# Learned estimates of DFT results for known or invented materials (not simulated directly)

6H-SiC(000$\bar{1}$)–PdAs$_{2}$ interface; ML-r2SCAN with HSE06 band edges (remark: this method failed a lab check); n-type Schottky barrier height: 1.3 eV
6H-SiC(000$\bar{1}$)–Gd interface; ML-r2SCAN with HSE06 band edges (remark: this method failed a lab check; 4f levels left out); n-type Schottky barrier height: 2.1 eV
3C-SiC(001)–Zr$_{2}$Si interface; ML-r2SCAN with HSE06 band edges (remark: this method failed a lab check); n-type Schottky barrier height: 0.5 eV
GaN(0001)–AgZn interface; ML-r2SCAN with HSE06 band edges (remark: this method failed a lab check); n-type Schottky barrier height: 0.9 eV